Estimates, from a fitted model

For each compound: ML-estimated formation enthalpy per atom [eV/atom]; ML-estimated volume per atom [Å^3]
Np2Ag4Te6Se5, -0.56 26.0
AmAs, -1.46 25.6
U1.3Ti1.7O6, -3.49 12.50
Nd6UO12, -3.71 15.76
U2GeLi4O10, -2.78 11.82
PuRu2O6, -1.89 11.72
USb3As5, -0.30 23.7
AcInCl6, -2.10 27.4